compound & symmetry & system & method & remark & result \\
\hline
Mg4Bi8Te4Se3SO8 & R3m & Be on Bi's site & an ML model of the study of a defect (r2SCAN+rVV10, against HSE06's band edges, with one trapped carrier's self-interaction removed) & further charges may be stable & E_form (mid-gap Fermi level, growth conditions favoring the defect) 1.26 eV \\
β-Al0.75Ga1.25O3/β-Al1.25In0.25Ga0.5O3 interface, (010) orientation, at the in-plane lattice constant of β-Al0.5In0.25Ga1.25O3 & - & - & an ML model of a dielectric-dependent hybrid with spin–orbit coupling & this method failed a lab check & barrier height for holes going from β-Al0.75Ga1.25O3 to β-Al1.25In0.25Ga0.5O3 0.17 eV \\
NaBa3CaSnS4 & I-4 & - & ML-r²SCAN & - & modulus of elasticity in shear 20.1 GPa \\
amorphous Mg0.8Hf0.2O1.2 on 4H-SiC & - & - & ML-r2SCAN with hybrid band edges & a learned potential made the glass; this method failed a lab check & barrier height for electrons going from 4H-SiC to Mg0.8Hf0.2O1.2 0.18 eV \\
amorphous Si21.6Sc11.9Mg3.7O59N3.8 & - & - & ML-r²SCAN & a learned potential made the glass & predicted electronic band gap taking tail states into account 3.77 eV \\
Sr2MnZrS5 & Cmc21 & hydrogen interstitial (H_i) & ML-r2SCAN with HSE06 band edges & further charges may be stable & charge-state transition level (0/-) referenced to the VBM 1.82 eV \\
KMgB2H8 & Pnma & Mg_K + K_Mg antisite pair, charge: 0 & ML-r²SCAN & - & formation energy of a pair of neighbouring anti-site defects 2.06 eV \\
VFe on a CdZnTe2 (001) substrate & - & - & ML-r²SCAN & - & specific interfacial energy 1.75 J m⁻² \\
LiH2AsO4 & Pna21 & hydrogen monovacancy (V_H), in the growth regime where the defect forms most readily & ML-r2SCAN with HSE06 band edges & further charges may be stable & formation energy (E_F = E_g/2) 1.31 eV \\
NiRhZn2 & P4mm & - & ML-r²SCAN & - & predicted energy gap 0.00 eV \\
Al0.125Ga0.875As0.5P0.5/Al0.25Ga0.75P interface, (001) orientation, at the in-plane lattice constant of GaP & - & - & ML-HSE06 with spin–orbit coupling & this method failed a lab check & barrier height for holes going from Al0.125Ga0.875As0.5P0.5 to Al0.25Ga0.75P 0.47 eV \\
Ca6Au2NSe & P21/c & - & ML-r2SCAN+rVV10 & - & predicted energy gap 0.00 eV \\
Ti-terminated PbTiO3 (100) (tetragonal perovskite structure) with a Co (0001) overlayer & - & - & ML-r2SCAN+rVV10 with HSE06 band edges & - & Φ_Bn 0.80 eV \\
BeRu on amorphous HfO2 & - & - & ML-r²SCAN & a learned potential made the glass & unrelaxed work of adhesion 2.98 J m⁻² \\
ScPt3 on a c-BN (110) substrate & - & - & ML-r2SCAN with HSE06 band edges & this method failed a lab check & Φ_Bn 2.96 eV \\
BeNi2O3 & Fm-3m & - & ML-r²SCAN & - & incompressibility 222 GPa \\
CoSO4 & Cmcm & - & ML-r²SCAN & - & predicted energy gap 1.72 eV \\
MnZn7Se4S4 & Pm & - & ML-r²SCAN & - & static dielectric constant 9.1 \\
monolayer MoSi2N4 contacted by VN (100) & - & - & ML-r2SCAN+rVV10 & - & rigid work of separation 0.44 J m⁻² \\
amorphous In46.9O18.6N34.5 & - & - & ML-r2SCAN+rVV10 & a learned potential made the glass & energy of formation from the elements -0.68 eV per atom \\
CaLa3Hf3Sc(1 0 0) & Pm-3m & - & ML-r²SCAN & - & surface energy 0.82 J m⁻² \\
Mg3WN4(1 0 0) & C2 & - & ML-r²SCAN & - & ionization energy 4.65 eV \\
KEuVO4(1 3 0) & Cmcm & - & ML-r²SCAN & - & surface energy 0.54 J m⁻² \\
SrFe2O4 & Pmm2 & - & ML-r2SCAN+U and PBEsol+U & - & static dielectric constant 14.4 \\